Estimated by a model fitted to DFT

| Crystal | Method | Work of separation [J/m²] |
|---|---|---|
| tetragonal HfO2(100)/tetragonal K2PdCl4(201) interface | ML-estimated r²SCAN+rVV10 | 0.56 |